PtDy2Sc3 (Cmmm) | ML-DFT-r2SCAN | vF,rms 2.34 ×10⁵ m/s
SnGaSr (P-6m2) | ML-DFT-r2SCAN | vF,rms 6.81 ×10⁵ m/s
Sr8Te2Ge (Cm) | ML-DFT-r2SCAN | vF,rms 2.30 ×10⁵ m/s
Ba3Sr4Mg (P4/mmm) | ML-DFT-r2SCAN | vF,rms 2.92 ×10⁵ m/s
HfRh8Zr3 (R3m) | ML-DFT-r2SCAN | vF,rms 3.29 ×10⁵ m/s
Zn3MgSr2 (Imm2) | ML-DFT-r2SCAN | vF,rms 5.72 ×10⁵ m/s
Ba2CuAs2 (I4/mmm) | ML-DFT-r2SCAN | vF,rms 3.55 ×10⁵ m/s
Ge2Co12P7 (P-6) | ML-DFT-r2SCAN | vF,rms 1.81 ×10⁵ m/s
Pt10FeGa8NbCa2 (Pmm2) | ML-DFT-r2SCAN | vF,rms 3.60 ×10⁵ m/s
Co2Mn3Si2GeB4 (F-43m) | ML-DFT-r2SCAN | vF,rms 2.35 ×10⁵ m/s
BiW4S8 (Fmmm) | ML-DFT-r2SCAN | vF,rms 2.97 ×10⁵ m/s
Ba2Ga2SnGe3Au5 (P-4m2) | ML-DFT-r2SCAN | vF,rms 6.60 ×10⁵ m/s
Ta2Rh2AuCa2B4 (P-4m2) | ML-DFT-r2SCAN | vF,rms 3.82 ×10⁵ m/s
BiNb2Ti (Cmcm) | ML-r2SCAN+rVV10 | vF,rms 2.76 ×10⁵ m/s
Zr2Ge (P6_3/mmc) | ML-DFT-r2SCAN | vF,rms 3.40 ×10⁵ m/s
ReTaZr2 (P4mm) | ML-DFT-r2SCAN | vF,rms 4.10 ×10⁵ m/s
Mg12Fe5Ag15Pd8 (P-3) | ML-DFT-r2SCAN | vF,rms 5.35 ×10⁵ m/s
IrAg3NaBr12O (P2) | ML-r2SCAN+rVV10 | vF,rms 1.34 ×10⁵ m/s
UThCICl2 (P2_1/m) | ML-r2SCAN+rVV10 | vF,rms 2.06 ×10⁵ m/s
TiSbPoO6 (P312) | ML-DFT-r2SCAN | vF,rms 3.38 ×10⁵ m/s
Sn2Pd9La (P4/mmm) | ML-DFT-r2SCAN | vF,rms 5.06 ×10⁵ m/s
SnPd6Cr (P4/mmm) | ML-DFT-r2SCAN | vF,rms 2.65 ×10⁵ m/s
LaMg3In4 (P4/mmm) | ML-DFT-r2SCAN | vF,rms 8.2 ×10⁵ m/s
PdFe2Zn9 (P2_12_12) | ML-DFT-r2SCAN | vF,rms 4.26 ×10⁵ m/s
Zr4As3P (P-3m1) | ML-DFT-r2SCAN | vF,rms 4.41 ×10⁵ m/s
Fe4MnTi (P2/c) | ML-DFT-r2SCAN | vF,rms 2.76 ×10⁵ m/s
CaMnIn3Au3 (P21/c) | ML-DFT-r2SCAN | vF,rms 5.83 ×10⁵ m/s
NiC2 (Pnnm) | ML-DFT-r2SCAN | vF,rms 3.69 ×10⁵ m/s
NiCu8Sr2As7P (I4/mmm) | ML-DFT-r2SCAN | vF,rms 5.19 ×10⁵ m/s
Ag21Ga12Al2 (I4/mmm) | ML-DFT-r2SCAN | vF,rms 9.0 ×10⁵ m/s
PdCo2Cr (I-4m2) | ML-DFT-r2SCAN | vF,rms 3.31 ×10⁵ m/s
Cu10ZnY7 (P4/mmm) | ML-DFT-r2SCAN | vF,rms 4.19 ×10⁵ m/s